Estimates only: a machine-learned model predicted what each named method would give, and no value below is a calculation or measurement. Some random noise has been added.

Note on Mo(110)/Pd2Si(10-11) (Fe2P structure) with F at 0.25 monolayer coverage between film and substrate (remark: not checked against measurements): relaxed adhesion energy (work per area to split the interface, minimized over which surface keeps the impurity) with surrogate r2SCAN is 1.81 J/m2.
Checked the surrogate r2SCAN interfacial work of separation (both surfaces relaxed, impurity retained by the one that binds it more strongly) for TiB(210) (FeB structure) coated with Cr(110), with F at 1/2 monolayer coverage at the boundary (remark: not checked against measurements) and got 1.8 J/m².
The surrogate r2SCAN prediction for the work of separation (relaxed, with the impurity staying on whichever surface gives the lower energy) of Sn(100) on lithiophosphate-type Li3PO4(110) with Cl impurities at 1.2e15 cm⁻² where the two meet (remark: not checked against measurements) is about 0.17 J/m2.
Property: relaxed film-substrate work of separation; system: the interface between W(110) and TaN-ended Ta2N(10-11) (ε-Fe2N structure) containing C impurities at 1.1e15 cm⁻² (remark: this method has passed no lab check, and failed one on pairs that react); surrogate r2SCAN+rVV10 value: about 3.80 J/m².
